A fitted model's guesses.

| compound | symmetry | theory | remark | predicted VBM–CBM gap [eV] |
|---|---|---|---|---|
| KAuS2 (potassium gold sulfide) | P213 | ML-HSE06 | - | 2.3 |
| NaAgZnF4 (sodium silver zinc fluoride) | Imma | ML-HSE06 | - | 3.8 |
| O5SbY2 | P-1 | ML-HSE06 | - | 3.4 |
| CaCd3Br8 | R-3m | ML-HSE06 | - | 4.1 |
| ZrW2O8 (zirconium tungsten oxide) | C2/c | ML-GW (G₀W₀@r2SCAN) | - | 5.4 |
| Li2Ga2RuO5 (lithium gallium ruthenium oxide) | C2 | ML-DD-RSH-CAM with spin-orbit coupling | - | 3.7 |
| CIr7O33Si7Sm2 | C2 | ML-DD-r2SCANH with spin-orbit coupling | 4f levels left out | 1.4 |
| TbPdGe (terbium palladium germanide) | P-62m | ML-HSE06 | 4f levels left out | 0.0 |
| CuCd2AlSe4 (copper cadmium aluminum selenide) | I-42m | ML-GW (G₀W₀@HSE06) | - | 1.9 |
| BeMnSe2 (beryllium manganese selenide) | P3m1 | ML-HSE06 | - | 3.1 |
| CaFe5Ge3 (calcium iron germanide) | Cmcm | ML-HSE06 | - | 0.0 |
| C12H13BN8 | P21 | ML-HSEsol | - | 5.0 |